Within ML-r2SCANh, Ta3Tb2Ba6Sb3O26 in P-1 is found to have a static dielectric constant of 20.2.
FeZn8Sc3N4O8 in C2/c was studied in ML-r2SCAN, where its static dielectric constant equals 16.3.
Within ML-r2SCAN+rVV10 and PBEsol+U, SnTlSe3 in P-1 is found to have a static dielectric constant of 23.1.
GaCu2YSr2O7 in P212121 was studied in ML-r2SCAN and HSE06, where its static dielectric constant equals 13.5.
SrPS4 in P-1 was studied in ML-r2SCAN and r2SCAN+rVV10, where its static dielectric constant equals 7.7.
MoDyO4Cl in C2/m was studied in ML-r2SCAN, where its static dielectric constant equals 9.1.
Within ML-r2SCAN and r2SCAN+rVV10, AcScSe3 in Pnma is found to have a static dielectric constant of 20.8.
Within ML-r2SCANh, ScMnO3 in Cm is found to have a static dielectric constant of 18.2.
Within ML-r2SCAN+U and HSE06, Y2MnCuO6 in P21/c is found to have a static dielectric constant of 18.1.
Ca2TePo in P3m1 was studied in ML-r2SCAN and r2SCAN+rVV10, where its static dielectric constant equals 11.7.
Within ML-r2SCAN, Ba3Al2N4 in Pnna is found to have a static dielectric constant of 26.0.
Ba2Al2Cr4MoO17 in P-1 was studied in ML-r2SCAN+U, with HSE06's ε∞, where its static dielectric constant equals 11.7.
Within ML-r2SCAN and PBEsol, Ta3YO9 in C2/m is found to have a static dielectric constant of 43.0.
Ti2RhGaLi2O8 in Cmc21 was studied in ML-r2SCANh, where its static dielectric constant equals 17.8.
Within ML-r2SCAN and r2SCAN+rVV10, RbCaGaTe3 in Cmcm is found to have a static dielectric constant of 10.7.
MgSi2O5 in Pbcn was studied in ML-r2SCAN, where its static dielectric constant equals 5.56.
AlBO3 in Pnma was studied in ML-r2SCAN, where its static dielectric constant equals 8.5.
Mn3Zr2Ca3O12 in P-6 was studied in ML-r2SCAN+U+rVV10 and HSE06, where its static dielectric constant equals 18.9.
Within ML-r2SCAN+U and HSE06, NdPO3 in Pnma is found to have a static dielectric constant of 12.4.
Within ML-r2SCANh, UPaCsO6 in P213 is found to have a static dielectric constant of 15.8.
Within ML-r2SCAN, SnIn2CaO6 in R3 is found to have a static dielectric constant of 11.4.
Cu2YLaO2Te2 in P4mm was studied in ML-r2SCAN, where its static dielectric constant equals 20.6.
Ga3V4ZrNaO17 in C2/c was studied in ML-r2SCAN, where its static dielectric constant equals 12.8.
Within ML-r2SCAN and HSE06, RuCdLa2O6 in R-3 is found to have a static dielectric constant of 26.5.